A fitted model's guesses for known or invented materials

ML-TASK gives Sr3AlN3 [Cmce] a predicted band gap of 2.77 eV.

ML-r2SCAN+rVV10 with HSE06 band edges predicts that F-43m AlP(110) on F-43m YNiBi(110) has an E_v(AlP) - E_v(YNiBi) of -1.46 eV.